Values estimated by a neural network for real and hypothetical materials:

ML-HSE06 predicts that the (0001) surface of YHf6N9 [R-3] (from the bulk band edges) has a VBM depth below vacuum of 3.1 eV.